compound  space group  theory  predicted Eg [eV]
Na4Hg2Bi8Sb7RuF56  No. 2  ML-hybrid DFT (HSE06)  2.49
CuMgCdInSe4  Pc  ML-hybrid DFT (HSE06)  1.52
Na2PbGeBr6  No. 146  ML-hybrid DFT (HSE06)  3.30
MgSe2O5  No. 60  ML-DD-r²SCANH with spin-orbit coupling  5.60
Ag2FeScS4  No. 121  ML-hybrid DFT (HSE06)  1.90
AgPH2Se4  No. 1  ML-hybrid DFT (HSE06)  2.49
La4Sc3AlO12  No. 167  ML-hybrid DFT (HSE06)  5.68
K2Zn(PO4)(OH)  No. 14  ML-GW (G0W0@r²SCAN)  7.39
PtAu6In  No. 187  ML-hybrid DFT (HSE06)  0.00
BaRa2Mg4Cd2S9  No. 7  ML-hybrid DFT (HSE06)  3.38
Bi12TeO20  I23  ML-GW (G0W0@r²SCAN)  3.01
CaGeTeSe  No. 38  ML-hybrid DFT (HSE06)  0.77